compound & space group & method & remark & result \\
\hline
tetragonal ordered K$_{2}$Al$_{0.5}$In$_{0.5}$BiS$_{4}$ & I$\bar{4}$m2 & ML-r²SCAN & - & ε$_{s}$ 24.2 \\
bilayer Pb$_{2}$Cr$_{2}$S$_{5}$ & - & ML-r2SCAN+rVV10 & this method failed a lab check & work of separation 0.420 J m⁻² \\
MnBeN2 & R-3m, rhombohedral & ML-r2SCAN and HSE06 & - & ε$_{∞}$ 11.2 \\
triclinic Ba8 Gd3 Ge1 O22 V3 & P$\bar{1}$ & ML-r²SCAN & - & electron effective mass m* 5.2 mₑ \\
PdSi (011)/hexagonal BN (0001) stack & - & ML-r2SCAN+rVV10 with HSE06 band edges & this method failed a lab check & n-type Schottky barrier height 2.91 eV \\
ThSe (100)/SrMg$_{2}$As$_{2}$ (0001) stack & - & ML-r2SCAN+rVV10 with HSE06 band edges & this method failed a lab check & n-type Schottky barrier height 0.29 eV \\
interface of HgZnSe (Hg content 25%) with AlAsSb (Sb content 25%), strained to AlSb (001) & - & ML-HSE06 + spin-orbit coupling & this method failed a lab check & valence band step from AlAs$_{0.75}$Sb$_{0.25}$ to Hg$_{0.25}$Zn$_{0.75}$Se -0.41 eV \\
monoclinic Ge1 Mn1 Se3(001) slab & C2/m & ML-r2SCAN+rVV10 & - & E$_{vac}$ − E$_{VBM}$ 5.55 eV \\